Sn₀.₄Te₀.₃₅Se₀.₂₅ glass / ML-r2SCAN with HSE06's shift (remark: a learned potential made the glass; this method failed a lab check) / estimated Tauc gap energy E_T: 0.55 eV
amorphous Fe37Al24Ti20Mg19 oxide / ML-r2SCAN with HSE06's shift (remark: a learned potential made the glass; this method failed a lab check) / estimated Tauc gap energy E_T: 4.17 eV
Al₀.₅₃Sr₀.₄₃Si₀.₀₄O₁.₃ glass / ML-r2SCAN with HSE06's shift (remark: a learned potential made the glass; this method failed a lab check) / estimated Tauc gap energy E_T: 5.09 eV
Se₀.₅₄Te₀.₂₈As₀.₁₈ glass / ML-r2SCAN with HSE06's shift (remark: a learned potential made the glass; this method failed a lab check) / estimated Tauc gap energy E_T: 0.99 eV
Zn₀.₃₉Se₀.₃₂Zr₀.₁₆Sb₀.₁₃ glass / ML-r2SCAN with HSE06's shift (remark: a learned potential made the glass; this method failed a lab check) / estimated Tauc gap energy E_T: 1.59 eV
amorphous Ge13As13S53Te21 / ML-r2SCAN with HSE06's shift (remark: a learned potential made the glass; this method failed a lab check) / estimated Tauc gap energy E_T: 1.38 eV
calcium tantalum oxynitride glass (Ta/(Ca+Ta) = 0.39, N/(N+O) = 0.16) / ML-r2SCAN with HSE06's shift (remark: a learned potential made the glass; this method failed a lab check) / estimated Tauc gap energy E_T: 4.29 eV
Te₀.₆₂Sb₀.₃As₀.₀₈ glass / ML-r2SCAN with HSE06's shift (remark: a learned potential made the glass; this method failed a lab check) / estimated Tauc gap energy E_T: 0.62 eV
La₀.₅₉Y₀.₁₇Si₀.₁₃Hf₀.₁₁O₁.₆₂ glass / ML-r2SCAN with HSE06's shift (remark: a learned potential made the glass; this method failed a lab check) / estimated Tauc gap energy E_T: 5.37 eV
amorphous Pb70Te30 oxide / ML-r2SCAN with HSE06's shift (remark: a learned potential made the glass; this method failed a lab check) / estimated Tauc gap energy E_T: 3.06 eV
P₀.₇₇In₀.₁Ge₀.₀₉Sb₀.₀₄ glass / ML-r2SCAN with HSE06's shift (remark: a learned potential made the glass; this method failed a lab check) / estimated Tauc gap energy E_T: 1.33 eV
amorphous Si59Hf25Fe16 oxide / ML-r2SCAN with HSE06's shift (remark: a learned potential made the glass; this method failed a lab check) / estimated Tauc gap energy E_T: 4.95 eV
Se₀.₄₆Te₀.₄₃Ge₀.₁₁ glass / ML-r2SCAN with HSE06's shift (remark: a learned potential made the glass; this method failed a lab check) / estimated Tauc gap energy E_T: 0.89 eV
Se₀.₅₄Sb₀.₂₅As₀.₁₄S₀.₀₇ glass / ML-r2SCAN with HSE06's shift (remark: a learned potential made the glass; this method failed a lab check) / estimated Tauc gap energy E_T: 1.41 eV
Ta₀.₆₁Ti₀.₃₁Nb₀.₀₈O₂.₃₄ glass / ML-r2SCAN with HSE06's shift (remark: a learned potential made the glass; this method failed a lab check) / estimated Tauc gap energy E_T: 4.31 eV
amorphous Ni95P5 oxide / ML-r2SCAN with HSE06's shift (remark: a learned potential made the glass; this method failed a lab check) / estimated Tauc gap energy E_T: 4.03 eV
S₀.₆Se₀.₂₃Ge₀.₁₇ glass / ML-r2SCAN with HSE06's shift (remark: a learned potential made the glass; this method failed a lab check) / estimated Tauc gap energy E_T: 2.15 eV
scandium aluminum hafnium oxynitride glass (Al/(Sc+Al+Hf) = 0.35, Hf/(Sc+Al+Hf) = 0.25, N/(N+O) = 0.36) / ML-r2SCAN with HSE06's shift (remark: a learned potential made the glass; this method failed a lab check) / estimated Tauc gap energy E_T: 3.84 eV
Si₀.₄₉Al₀.₄₄Na₀.₀₇O₁.₆₈ glass / ML-r2SCAN with HSE06's shift (remark: a learned potential made the glass; this method failed a lab check) / estimated Tauc gap energy E_T: 6.30 eV
silicon zinc aluminum oxynitride glass (Zn/(Si+Zn+Al) = 0.35, Al/(Si+Zn+Al) = 0.08, N/(N+O) = 0.12) / ML-r2SCAN with HSE06's shift (remark: a learned potential made the glass; this method failed a lab check) / estimated Tauc gap energy E_T: 4.44 eV
Ge₀.₃₆Se₀.₃₁As₀.₂₉Sb₀.₀₄ glass / ML-r2SCAN with HSE06's shift (remark: a learned potential made the glass; this method failed a lab check) / estimated Tauc gap energy E_T: 0.70 eV
lanthanum oxynitride glass (N/(N+O) = 0.52) / ML-r2SCAN with HSE06's shift (remark: a learned potential made the glass; this method failed a lab check) / estimated Tauc gap energy E_T: 2.58 eV
Hf₀.₇₇Si₀.₂Al₀.₀₃O₁.₉₈ glass / ML-r2SCAN with HSE06's shift (remark: a learned potential made the glass; this method failed a lab check) / estimated Tauc gap energy E_T: 5.66 eV
amorphous Zn13Se87 / ML-r2SCAN with HSE06's shift (remark: a learned potential made the glass; this method failed a lab check) / estimated Tauc gap energy E_T: 1.37 eV
Hf₀.₅₉Mg₀.₃₆Li₀.₀₅O₁.₅₇ glass / ML-r2SCAN with HSE06's shift (remark: a learned potential made the glass; this method failed a lab check) / estimated Tauc gap energy E_T: 5.59 eV
Zn₀.₆₁Si₀.₂W₀.₁₉O₁.₅₈ glass / ML-r2SCAN with HSE06's shift (remark: a learned potential made the glass; this method failed a lab check) / estimated Tauc gap energy E_T: 4.12 eV
Hf₀.₈₁Zn₀.₁₉O₁.₈₁ glass / ML-r2SCAN with HSE06's shift (remark: a learned potential made the glass; this method failed a lab check) / estimated Tauc gap energy E_T: 5.25 eV
Te₀.₅₅P₀.₂₈Se₀.₁₄Sb₀.₀₃ glass / ML-r2SCAN with HSE06's shift (remark: a learned potential made the glass; this method failed a lab check) / estimated Tauc gap energy E_T: 0.69 eV
amorphous S39Sb25Te36 / ML-r2SCAN with HSE06's shift (remark: a learned potential made the glass; this method failed a lab check) / estimated Tauc gap energy E_T: 0.84 eV
amorphous Te62Al38 oxide / ML-r2SCAN with HSE06's shift (remark: a learned potential made the glass; this method failed a lab check) / estimated Tauc gap energy E_T: 3.82 eV
amorphous La61Zr25Si14 oxide / ML-r2SCAN with HSE06's shift (remark: a learned potential made the glass; this method failed a lab check) / estimated Tauc gap energy E_T: 5.33 eV
amorphous Sb20Ge38Te29S13 / ML-r2SCAN with HSE06's shift (remark: a learned potential made the glass; this method failed a lab check) / estimated Tauc gap energy E_T: 0.41 eV